Estimates from a network trained on simulations (not first-principles results):

We ran ML-r2SCAN+U, with HSE06's ε∞ on CrO$_6$Te$_2$Tl in P3, trigonal and found that its static relative permittivity is 12.4.
When magnesium thiocyanate in C2/c, monoclinic is calculated with ML-r²SCAN, the static relative permittivity is 5.69.
We ran ML-r²SCAN on Ca$_5$PbS$_6$ in I4$_1$/acd, tetragonal and found that its static relative permittivity is 20.3.
When AgScSnSeS2 in Cmcm is calculated with ML-r2SCAN and PBEsol+U, the static relative permittivity is 58.6.
When BiHfNbO$_6$ in P$\bar{3}$1c, trigonal is calculated with ML-r²SCAN, the static relative permittivity is 84.
We ran ML-r²SCAN on GaLuO$_6$P$_2$Ra$_6$ in P4/mmm, tetragonal and found that its static relative permittivity is 31.2.
We ran ML-r2SCAN+U and HSE06 on CaMn$_2$S$_4$ in Pbcm, orthorhombic and found that its static relative permittivity is 17.4.
When BaAc2O4 in Pnma is calculated with ML-r²SCAN, the static relative permittivity is 29.7.
When Al$_2$As$_5$B$_6$Sb$_3$ in Pmmn, orthorhombic is calculated with ML-r2SCAN and r2SCAN+rVV10, the static relative permittivity is 11.4.
When LaO$_{24}$Y$_{15}$ in C2, monoclinic is calculated with ML-r²SCAN, the static relative permittivity is 13.3.
We ran ML-HSE06 on Cs$_2$I$_6$O$_{18}$Pd in R$\bar{3}$, rhombohedral and found that its static relative permittivity is 10.1.
When Hf$_{15}$O$_{31}$Sr in P1, triclinic is calculated with ML-PBE0, the static relative permittivity is 18.2.
We ran ML-r²SCAN on C12H12CuN4O4 in C2/c and found that its static relative permittivity is 4.30.
When CuSiB6 in Cmce is calculated with ML-r²SCAN, the static relative permittivity is 13.2.
We ran ML-r2SCAN and r2SCAN+rVV10 on F$_2$ORu in P2$_1$, monoclinic and found that its static relative permittivity is 17.2.
When Al$_3$Ca$_3$Ir$_2$O$_{14}$V in P321, trigonal is calculated with ML-r²SCAN, the static relative permittivity is 21.8.
We ran ML-HSEsol on Br$_{19}$K$_4$LiSn$_8$Te in P1, triclinic and found that its static relative permittivity is 22.9.
We ran ML-r²SCAN on Cu$_3$NbS$_2$Se$_2$ in Ima2, orthorhombic and found that its static relative permittivity is 7.2.
When Ca3ScCdAsS7 in P21/c is calculated with ML-r2SCAN+rVV10, the static relative permittivity is 26.4.
We ran ML-PBEsol+U on Ba$_3$F$_8$Ge$_4$InSb$_3$ in P2$_1$/m, monoclinic and found that its static relative permittivity is 19.9.
When Sc11Nb3O24 in P1 is calculated with ML-r²SCAN, the static relative permittivity is 29.8.
We ran ML-r²SCAN on La2MgGeO6 in P21/c and found that its static relative permittivity is 22.6.
We ran ML-r2SCAN and r2SCAN+rVV10 on TeF4 in P212121 and found that its static relative permittivity is 9.8.
We ran ML-r²SCAN on K2Zr(BrO3)6 in R-3 and found that its static relative permittivity is 9.7.
When Zn4P6N12S in I-43m is calculated with ML-r²SCAN, the static relative permittivity is 8.2.
We ran ML-r2SCAN+U and HSE06 on CdNiO$_{12}$P$_4$ in C2/c, monoclinic and found that its static relative permittivity is 5.76.
We ran ML-r2SCAN+rVV10 and PBEsol on GdRbTe$_3$Zn in Cmcm, orthorhombic and found that its static relative permittivity is 12.6.
We ran ML-r²SCAN on LuS$_2$ in P2$_1$/c, monoclinic and found that its static relative permittivity is 20.8.
When Hf$_6$MnO$_{15}$Ti$_2$ in P222, orthorhombic is calculated with ML-r2SCAN+U and HSE06, the static relative permittivity is 19.1.
When Mo$_2$O$_{11}$V$_2$ in C2/m, monoclinic is calculated with ML-r²SCAN, the static relative permittivity is 51.2.
When ScAl2CON in R-3m is calculated with ML-r2SCANh, the static relative permittivity is 17.6.
When Ga$_3$PSe$_3$ in Pmn2$_1$, orthorhombic is calculated with ML-r2SCAN and r2SCAN+rVV10, the static relative permittivity is 10.8.